About these data: all values are estimated by a machine-learned model of the named method and are neither calculated nor measured. Some random noise has been added.

For a substitutional C atom at the interface of SiGe(001) with an overlayer of amorphous HfO1.22N0.52 (remark: an idealized interface; a learned potential made the glass), ML-predicted r2SCAN gives the best-site segregation energy (interface minus semiconductor interior) as -0.9 eV.
We consider one Cl atom in an interstitial position trapped at a vacant In site in zinc-blende InP, for which the ML-predicted HSE06 defect-pair binding energy (all species neutral, positive for attraction) is about 2.33 eV.
Applied to one Mg atom in place of a host La atom directly beside interstitial Cr in LaAlO3 (remark: all defects neutral), ML-predicted HSE06 gives the defect-pair binding energy as 5.9 eV.
For Ca at a site normally held by Hf with the Pd interstitial as its nearest neighbour in polar orthorhombic HfO2 (remark: all defects neutral), we find the ML-predicted HSE06 binding energy to be 5.3 eV.
The binding energy (neutral pair relative to its separate neutral parts, positive if bound) obtained with ML-predicted HSE06 for a single Pt atom replacing Si and the P_Si substitutional defect in adjacent positions in the SiGe lattice is about 1.3 eV.
Checked the ML-predicted r2SCAN solute segregation energy (energy with the dopant at its preferred interface site less that with it in the semiconductor) for an interface between Pt2Ge and Si(001) containing substitutional Bi on the Si site (remark: an idealized interface) and got about -1.6 eV.
Method: ML-predicted r2SCAN; property: dopant segregation energy; structure: the Mo_i defect at the buried interface of TiN (rock salt)-covered SiGe(001) (remark: an idealized interface); value: -1.4 eV.
Next is interstitial S directly beside Nb substituting for Al in zinc-blende AlAs (remark: all defects neutral), where ML-predicted HSE06 puts the binding energy at 2.3 eV.
The ML-predicted r2SCAN data give the film-substrate work of separation (including relaxation, with the impurity remaining on the surface where it is more stable) for the TiAl(101)/rutile-type IrO2(100) junction incorporating H impurities at 1.3e15 cm⁻² (remark: not checked against measurements) as 3.7 J/m².
Result for the C_As substitutional defect directly beside C substituting for B in BAs (remark: all defects neutral), ML-predicted HSE06 level, defect-defect binding energy: 1.42 eV.
Turning to wurtzite-type AlN(10-10) coated with Co(0001), with 4.1e14 B atoms per square centimetre at the boundary (remark: not checked against measurements), the ML-predicted r2SCAN work of separation after relaxation amounts to about 3.4 J/m2.
When the first-neighbour pair formed by Ag at an interstitial site and an interstitial C atom in bulk 2H-WS2 is treated with ML-predicted HSE06, the pair binding energy (neutral charge states, negative if unbound) is -0.3 eV.
The ML-predicted HSE06 value of the association energy (energy released on pairing, with all species neutral) for an adsorbed Ta atom and the P_Se substitutional defect in adjacent positions in the monolayer WSe2 lattice is 1.90 eV.
Applied to W(110) on rock salt-type NbN(110) with Cl at 1/3 monolayer coverage where the two meet (remark: this method has passed no lab check, and failed one on pairs that react), ML-predicted r2SCAN+rVV10 gives the relaxed film-substrate work of separation as 1.01 J/m².
ML-predicted HSE06 predicts the binding energy for the Ni_i defect and substitutional Te on the O site side by side in ZrO2 (remark: all defects neutral) to be 0.7 eV.
Checked the ML-predicted r2SCAN interfacial dopant segregation energy for an interstitial O atom where Pt meets Ge(001) (remark: an idealized interface) and got about -0.3 eV.
Result for CuAu(101)/rutile-type ZnF2(110) with B at a coverage of 0.50 ML between film and substrate (remark: not checked against measurements), ML-predicted r2SCAN level, relaxed work of separation (cost per unit area of detaching the film, with the impurity on the more favourable face): 0.4 J/m2.
